These calculated values have been blurred a little, so none is exact.

According to approximate r2SCAN, the ε(-1/+1) − E<sub>v</sub> for Si on Y's site next to a vacancy of O in cubic Y2O3 (Ia-3) equals about 3.8 eV.
System: Al on Ga's site next to a vacancy of In in InGaZnO4 (P2/m, an ordered alloy) (remark: the host may rearrange around Al_Ga–v_In(0); Al_Ga–v_In can rearrange into a lower defect; the host may rearrange around v_In(0)); functional: approximate HSE06; pair binding energy for Al<sub>Ga</sub>[0] + V<sub>In</sub>[0] → (Al<sub>Ga</sub>-V<sub>In</sub>)[0] (isolated defects minus complex): -0.33 eV.
For O-site S adjacent to Hf-site Sn in baddeleyite-type hafnium(IV) oxide (remark: a level of S_O–Sn_Hf may be missing), the metastable E<sub>c</sub> − ε(+4/+5) expected from approximate HSE06 is about 6.07 eV.
Using approximate r2SCAN, we find that the metastable ε(+1/+2) − E<sub>v</sub> for O-site C adjacent to O-site Cl in α-aluminum(III) oxide is 1.45 eV.
The approximate HSE06 prediction for the partitioning energy (bulk AlAs minus bulk GaAs) of interstitial Cu at the AlAs/GaAs(001) interface (1.56×10¹⁴ per cm²) is about -0.19 eV.
Approximate r2SCAN puts the pair binding energy for Ge<sub>Al</sub>[-3] + Zr<sub>Al</sub>[-1] → (Ge<sub>Al</sub>-Zr<sub>Al</sub>)[-4] (isolated defects minus complex) for Ge on Al's site next to Zr on Al's site in α-Al2O3 (R-3c) (remark: some electrons of Ge_Al–Zr_Al(-4) may be the host's own; Ge_Al–Zr_Al(-4) may not be converged; the host may rearrange around Ge_Al–Zr_Al(-4); some electrons of Ge_Al(-3) may be the host's own) at about 0.74 eV.
